Estimates from a network trained on simulations for known or invented materials (not first-principles results):

Calculations on Al₂₃BIn₈P₃₂ (P4̄2m) with ML-GW (G0W0 from r2SCAN) yield an estimated band gap of 2.60 eV.
Calculations on PbCu7W8O32 (C2) with ML-DFT-HSE06 yield an estimated band gap of 2.62 eV.